At the ML-r2SCAN+rVV10 with HSE06 band edges level, Fd-3m YIr2(110) on Imma Zn2SnO4(001) [spinel (100)] (remark: this method failed a lab check) shows an Ec − EF at the interface of 0.0 eV.
At the ML-r2SCAN+rVV10 with HSE06 band edges level, the RuB2 (110)/Rb2Se3 (010) interface (remark: this method failed a lab check) shows an Ec − EF at the interface of 0.3 eV.
According to ML-r2SCAN+rVV10 with HSE06 band edges, the tetragonal MoO2 (100)/InS (010) interface, coincidence cell 2 (remark: this method failed a lab check) has an Ec − EF at the interface of 1.1 eV.
According to ML-r2SCAN+rVV10 with HSE06 band edges, the ScSi (001)/Ba2ZnN2 (001) interface (remark: this method failed a lab check) has an Ec − EF at the interface of 0.1 eV.
According to ML-r2SCAN+rVV10 with HSE06 band edges, the RuO2 (100)/ScPtSb (100) interface (remark: this method failed a lab check) has an Ec − EF at the interface of 1.0 eV.
At the ML-r2SCAN+rVV10 with HSE06 band edges level, I4/mcm W2B(101) on Fm-3m RbH(100) (remark: this method failed a lab check) shows an Ec − EF at the interface of 0.4 eV.
According to ML-r2SCAN+rVV10 with HSE06 band edges, the Ti2GaN (0001)/Nd2O2S (0001) interface (remark: this method failed a lab check; 4f levels left out) has an Ec − EF at the interface of 0.5 eV.
At the ML-r2SCAN+rVV10 with HSE06 band edges level, the Ta2Se3 (10-1)/Sr2Sn (001) interface (remark: this method failed a lab check) shows an Ec − EF at the interface of 0.6 eV.
At the ML-r2SCAN+rVV10 with HSE06 band edges level, the TiAlN2 (001) [rock salt (100)]/CaSb2O6 (11-20) interface (remark: this method failed a lab check) shows an Ec − EF at the interface of 0.6 eV.
At the ML-r2SCAN+rVV10 with HSE06 band edges level, P63/mmc La(0001) on P-3m1 La2O2S(0001) (remark: this method failed a lab check) shows an Ec − EF at the interface of 0.6 eV.
At the ML-r2SCAN+rVV10 with HSE06 band edges level, the Hf2Ge (101)/ThO2 (111) interface (remark: this method failed a lab check) shows an Ec − EF at the interface of 1.7 eV.
At the ML-r2SCAN+rVV10 with HSE06 band edges level, the Lu (0001)/BeO (0001)A interface (remark: this method failed a lab check) shows an Ec − EF at the interface of 4.1 eV.
At the ML-r2SCAN+rVV10 with HSE06 band edges level, the Ru (10-11)/SrTiN2 (001) interface (remark: this method failed a lab check) shows an Ec − EF at the interface of 0.2 eV.
According to ML-r2SCAN+rVV10 with HSE06 band edges, the Au (111)/CaGeN2 (001) interface (remark: this method failed a lab check) has an Ec − EF at the interface of 2.8 eV.
At the ML-r2SCAN+rVV10 with HSE06 band edges level, P6/mmm TaB2(0001) on I4/mmm Ba2PbO4(110), fit 3 (remark: this method failed a lab check) shows an Ec − EF at the interface of -0.1 eV.
At the ML-r2SCAN+rVV10 with HSE06 band edges level, the LaB6 (111)/tetragonal BaTiO3 (100) interface (remark: this method failed a lab check) shows an Ec − EF at the interface of 0.1 eV.